Estimated by a model fitted to DFT

Q: What does estimated HSE06 give for a complex of Si in place of one O atom and Zn in place of one Hf atom in zircon-type HfSiO4 (remark: shallow levels aren't counted)?
A: The (-2/-4) level measured from the valence band maximum is 5.04 eV.

Task: estimate the ML-estimated HSE06 result for the As_O-Na_Sn complex in tetragonal SnO (remark: shallow levels aren't counted).
Answer: ε(0/-1) above the valence band maximum 0.37 eV

Q: What does estimated HSE06 give for a Na_Ga substitution next to P replacing a N atom in wurtzite GaN (remark: shallow levels aren't counted)?
A: The energy of the +5/+4 transition above the valence band top is 0.17 eV.

Q: What does ML-predicted HSE06 give for the 1NN complex of the K-on-Sc substitution with the Sc monovacancy in bixbyite Sc2O3 (remark: shallow levels aren't counted)?
A: The location of ε(-3/-5) above the valence band edge is 2.73 eV.

Q: What does surrogate HSE06 give for a F interstitial beside a N_O substitution in cubic Y2O3 (Ia-3) (remark: shallow levels aren't counted)?
A: The location of ε(+2/+1) above the valence band edge is 1.83 eV.

Task: estimate the ML-estimated HSE06 result for a complex of P in place of one Ge atom and a Ni interstitial in zinc-blende SiGe (F-43m) (an ordered alloy) (remark: shallow levels aren't counted).
Answer: +1/0 charge-state transition energy above the VBM 1.02 eV

Q: What does ML-estimated HSE06 give for Ba occupying one W site next to one F atom in an interstitial position in 2H-WSe2 (P63/mmc) (remark: shallow levels aren't counted)?
A: The ε(+1/0) above the valence band maximum is 0.02 eV.

Task: estimate the surrogate HSE06 result for Bi on C's site next to Ge on Si's site in 4H-SiC (remark: shallow levels aren't counted).
Answer: location of ε(+1/-1) above the valence band edge 2.59 eV

Q: What does estimated HSE06 give for a nearest-neighbor pair of a lithium atom at an interstitial site and tantalum substituting for hafnium in HfZrO4 (Pc) (an ordered alloy) (remark: shallow levels aren't counted)?
A: The -2/-3 level relative to the VBM is 5.36 eV.

Task: estimate the ML-estimated HSE06 result for the Be_Mg-P_O complex in rock-salt MgO (remark: shallow levels aren't counted).
Answer: (+1/0) level measured from the valence band maximum 2.46 eV

Task: estimate the ML-estimated HSE06 result for a complex of beryllium replacing a zinc atom and substitutional sulfur on the oxygen sublattice in wurtzite ZnO (remark: shallow levels aren't counted).
Answer: +4/+2 ionization level above the VBM 0.16 eV

Q: What does ML-HSE06 give for Fe on Al's site next to interstitial Cl in alpha-Al2O3 (R-3c) (remark: shallow levels aren't counted)?
A: The transition level above valence band (0/-1) is 4.24 eV.

Q: What does surrogate HSE06 give for a single Be interstitial adjacent to the Te-on-As substitution in zinc-blende GaAs (remark: shallow levels aren't counted)?
A: The +3/+1 charge-state transition energy above the VBM is 0.5 eV.

Q: What does surrogate HSE06 give for C on O's site next to Fe on Ti's site in anatase TiO2 (remark: shallow levels aren't counted)?
A: The transition level above valence band (+4/+3) is 2.53 eV.

Q: What does ML-HSE06 give for As on O's site next to In on Ga's site in beta-Ga2O3 (C2/m) (remark: shallow levels aren't counted)?
A: The transition level above valence band (+5/+3) is 0.97 eV.

Q: What does ML-predicted HSE06 give for substitutional Ba on the Cd site and an extra H atom between lattice sites side by side in zinc-blende CdTe (F-43m) (remark: shallow levels aren't counted)?
A: The thermodynamic +1/-1 level above the valence band is 1.4 eV.

Q: What does ML-HSE06 give for tungsten in place of one gallium atom paired with a V_Sb vacancy in zinc-blende GaSb (F-43m) (remark: shallow levels aren't counted)?
A: The ε(+2/0) referenced to the valence band edge is 0.02 eV.

Q: What does ML-predicted HSE06 give for C on O's site next to Si on Al's site in rhombohedral LaAlO3 (remark: shallow levels aren't counted)?
A: The position of the +7/+5 level above the VBM is 1.61 eV.

Q: What does surrogate HSE06 give for substitutional Sr on the Hf site with a single Mo atom replacing Hf as its nearest neighbour in monoclinic HfO2 (remark: shallow levels aren't counted)?
A: The ε(0/-1) − E_V is 3.09 eV.

Q: What does ML-HSE06 give for C on Zr's site next to Si on Zr's site in monoclinic ZrO2 (P21/c) (remark: shallow levels aren't counted)?
A: The 0/-2 charge-state transition energy above the VBM is 4.17 eV.

Q: What does ML-HSE06 give for N on the O sublattice next to substitutional B on the Si site in ZrSiO4 (I41/amd) (remark: shallow levels aren't counted)?
A: The ε(+4/+3) above the valence band maximum is 1.18 eV.

Task: estimate the ML-HSE06 result for the first-neighbour pair formed by a single Li atom replacing Al and Mo substituting for Al in 2H-AlN (remark: shallow levels aren't counted).
Answer: +1/0 thermodynamic level (from VBM) 1.86 eV

Q: What does ML-predicted HSE06 give for a Mg_Sn substitution next to a Mn_i interstitial in cassiterite (SnO2) (remark: shallow levels aren't counted)?
A: The transition level for +2/+1 relative to the VBM is 1.21 eV.

Q: What does ML-HSE06 give for the nearest-neighbour configuration of a single Si atom replacing N and Fe at a site normally held by Si in β-Si3N4 (P63/m) (remark: shallow levels aren't counted)?
A: The +1/0 thermodynamic level (from VBM) is 2.01 eV.

Q: What does estimated HSE06 give for a V_Si vacancy beside nitrogen replacing an oxygen atom in Si2N2O (Cmc21) (remark: shallow levels aren't counted)?
A: The ε(-1/-2) above the valence band maximum is 3.41 eV.

Q: What does estimated HSE06 give for an interstitial H atom adjacent to interstitial K in C (Fd-3m) (remark: shallow levels aren't counted)?
A: The +1/0 level, VBM-referenced is 2.34 eV.

Task: estimate the ML-predicted HSE06 result for a complex of indium substituting for lanthanum and lutetium at a lanthanum site in hexagonal La2O3 (P-3m1) (remark: shallow levels aren't counted).
Answer: position of the +1/0 level above the VBM 0.56 eV

Task: estimate the surrogate HSE06 result for Ga on P's site next to interstitial Be in zinc-blende InP (remark: shallow levels aren't counted).
Answer: transition level for +2/+1 relative to the VBM 0.25 eV

Task: estimate the surrogate HSE06 result for one Re atom in place of a host Ga atom as a nearest neighbour of a single Al atom replacing Ga in crystalline InGaZnO4, with Ga and Zn ordered in rows (remark: shallow levels aren't counted).
Answer: ε(+2/+1) above the valence band maximum 2.27 eV

Q: What does ML-predicted HSE06 give for a complex of a scandium atom occupying a boron site and zinc substituting for boron in bulk hexagonal BN (remark: shallow levels aren't counted)?
A: The transition level above valence band (+1/0) is 0.72 eV.

Task: estimate the ML-HSE06 result for the K_Be substitutional defect adjacent to B occupying one Be site in wurtzite BeO (remark: shallow levels aren't counted).
Answer: (-2/-4) level measured from the valence band maximum 8.76 eV

Q: What does estimated HSE06 give for one Se atom in place of a host Si atom as a nearest neighbour of an extra Na atom between lattice sites in diamond cubic Si (remark: shallow levels aren't counted)?
A: The E(+2/+1) − E_VBM is 0.21 eV.